Machine-learning estimates, not calculations

Crystal & Method & Remark & Work of separation [J/m²] \\
\hline
bcc Cs (100)/cubic RuAl (110) & ML-r2SCAN+rVV10 & - & 1.2 \\
rock-salt LiF (100)/cubic Cu₃NbSe₄ (100) & ML-r2SCAN+rVV10 & - & 0.4 \\
fcc Cu (111)/tetragonal CuAlS₂ (110) & ML-r2SCAN+rVV10 & this method failed a lab check: work of separation & 1.2 \\
P-6m2 ZrTe(11-20) on P63/mcm Sc5Ge3(0001) & ML-r2SCAN+rVV10 & - & 2 \\
cubic InSb (110)/orthorhombic Na₂PtO₂ (010) & ML-r2SCAN+rVV10 & - & 0.6 \\
cubic C (110)/rhombohedral RbHoS₂ (10-14) & ML-r2SCAN+rVV10 & - & 0.7 \\
trigonal SrZn₂As₂ (0001)/trigonal HfS₂ (0001) & ML-r2SCAN+rVV10 & - & 0.3 \\
Pm-3m Sr3SnO(110) on P6/mmm VB2(10-12) & ML-r2SCAN+rVV10 & - & 1.6 \\